Surrogate-model predictions

hexagonal gallium nitride, (O$_\text{i}$–C$_\text{i}$) defect complex; ML-estimated HSE06; binding energy (positive if they attract) (C_i(0) + O_i(-2) → C_i–O_i(-2)): 1.21 eV